Machine-learning estimates, not calculations

| crystal | symmetry | case | method | result |
|---|---|---|---|---|
| rutile tin dioxide | P42/mnm | complex formed by Hf on the Sn site and an O vacancy defect | ML-estimated HSE06 | binding energy (positive if they attract) (Hf_Sn(0) + v_O(0) → Hf_Sn–v_O(0)) -0.3 eV |
| low quartz (silica) | - | complex formed by Cd on the Si site and a Fe interstitial | estimated HSE06 | binding energy (positive if they attract) (Cd_Si(0) + Fe_i(+2) → Cd_Si–Fe_i(+2)) 2.1 eV |
| bixbyite indium(III) oxide | Ia-3 | complex formed by Hf on the In site and a Li interstitial | estimated HSE06 | binding energy (positive if they attract) (Hf_In(+1) + Li_i(+1) → Hf_In–Li_i(+2)) -0.34 eV |
| tetragonal STO | I4/mcm | complex formed by Ge on the Sr site and Lu on the Ti site | ML-predicted HSE06 | binding energy (positive if they attract) (Fermi level at the host's own trapped hole's level) 0.28 eV |
| ferroelectric orthorhombic hafnia | - | complex formed by As on the O site and a Fe interstitial | ML-estimated HSE06 | binding energy (positive if they attract) (As_O(-1) + Fe_i(0) → As_O–Fe_i(-1)) 0.54 eV |
| alpha-aluminum oxide | R-3c | complex formed by La on the Al site and a Li interstitial | estimated HSE06 | binding energy (positive if they attract) (La_Al(+1) + Li_i(+1) → La_Al–Li_i(+2)) 0.01 eV |
| α-quartz germania | - | complex formed by C on the O site and O on the Ge site | surrogate HSE06 | binding energy (positive if they attract) (between neutral defects) 3.89 eV |
| diamond cubic Si | Fd-3m | interstitial Cl next to interstitial Fe | estimated HSE06 | binding energy (positive if they attract) (Cl_i(0) + Fe_i(0) → Cl_i–Fe_i(0)) 0.7 eV |
| wurtzite gallium nitride | - | complex formed by B on the Ga site and W on the Ga site | ML-HSE06 | binding energy (positive if they attract) (B_Ga(0) + W_Ga(+2) → B_Ga–W_Ga(+2)) 0.28 eV |
| 2H-MoS2 | P63/mmc | P on S's site next to interstitial Fe | estimated HSE06 | binding energy (positive if they attract) (P_S(-1) + Fe_i(+1) → P_S–Fe_i(0)) 0.67 eV |
| β-Ga2O3 | C2/m | La on Ga's site next to interstitial O | surrogate HSE06 | binding energy (positive if they attract) (Fermi level at mid-gap) 0.44 eV |
| IGZO (InGaZnO4) | P2/m | complex formed by Si on the In site and a Zn vacancy defect, ordered alloy | ML-estimated HSE06 | binding energy (positive if they attract) (Si_In(+1) + v_Zn(+1) → Si_In–v_Zn(+2)) 0.21 eV |
| cubic BAs | F-43m | interstitial F next to interstitial O | ML-estimated HSE06 | binding energy (positive if they attract) (Fermi level at mid-gap) 0.61 eV |
| ZB indium phosphide | - | complex formed by Na on the In site and Sr on the In site | estimated HSE06 | binding energy (positive if they attract) (Na_In(0) + Sr_In(+1) → Na_In–Sr_In(+1)) 0.71 eV |
| hexagonal La2O3 | P-3m1 | Ti on La's site next to interstitial H | estimated HSE06 | binding energy (positive if they attract) (between neutral defects) 2.77 eV |
| zinc-blende gallium arsenide | F-43m | complex formed by a Cr interstitial and a Li interstitial | ML-predicted HSE06 | binding energy (positive if they attract) (between neutral defects) 0.26 eV |
| hafnon (hafnium silicate) | - | complex formed by Mg on the Hf site and a Na interstitial | ML-predicted HSE06 | binding energy (positive if they attract) (between neutral defects) 6.93 eV |
| rutile titanium dioxide | - | complex formed by Hf on the Ti site and a Ti vacancy defect | ML-HSE06 | binding energy (positive if they attract) (Fermi level at the host's own trapped hole's level) -0.01 eV |
| zinc-blende SiGe | - | complex formed by a Na interstitial and an O interstitial, ordered alloy | ML-HSE06 | binding energy (positive if they attract) (Na_i(+1) + O_i(0) → Na_i–O_i(+1)) 0.33 eV |
| rhombohedral LAO | - | complex formed by B on the Al site and Br on the O site | estimated HSE06 | binding energy (positive if they attract) (Fermi level at the valence band's top) 0.76 eV |
| Cu2O | Pn-3m | interstitial Fe next to interstitial Li | ML-HSE06 | binding energy (positive if they attract) (Fe_i(0) + Li_i(0) → Fe_i–Li_i(0)) 0.24 eV |
| CuAu-I ordered InGaAs2 | P-4m2 | W on Ga's site next to interstitial Na, an ordered alloy | estimated HSE06 | binding energy (positive if they attract) (Fermi level at mid-gap) -0.21 eV |
| zinc-blende ZnS | F-43m | complex formed by Cl on the S site and Ti on the Zn site | surrogate HSE06 | binding energy (positive if they attract) (Cl_S(+1) + Ti_Zn(0) → Cl_S–Ti_Zn(+1)) 0.4 eV |
| wurtzite ZnO | P63mc | Si on Zn's site next to Y on Zn's site | estimated HSE06 | binding energy (positive if they attract) (between neutral defects) -0.87 eV |